# ML estimates for known or invented materials

ML-r2SCAN+rVV10 with HSE06 band edges predicts that a film of Sn(100) on BaO-terminated BaSnO3(001) has an Ec − EF at the interface of -0.4 eV.
ML-r2SCAN+rVV10 with HSE06 band edges gives P-4m2 CdZnTe2(100) [zincblende (110)] on Immm LiC(112), fit 3 a hole barrier from CdZnTe2 into LiC of 2.6 eV.
ML-DFT-r2SCAN predicts that Sn4Cu4Sr3 (Immm) has an unscreened plasma frequency of 3.8 eV.
ML-HSE06 with spin-orbit coupling where it matters, over all directions predicts that C9H11NO5 (P2_1) (carriers: electrons) has a conduction-band effective mass of 6 m_e.
ML-r2SCAN+rVV10 gives a film of Pt(111) on LaB6(111) (remark: this method failed a lab check) an ideal work of separation (W_sep) of 3.1 J/m^2.
ML-r2SCAN+rVV10 with HSE06 band edges gives the Ag(111)/PtS2 monolayer junction (remark: this method failed a lab check) an Ec − EF at the interface of 0.8 eV.
ML-DFT-r2SCAN predicts that NiY3 (Pnma) has a shear modulus G of 20 GPa.
ML-DFT-HSE06 gives Ta2Ti2Sr3O12 (Pn-3m) an estimated energy band gap of 3.5 eV.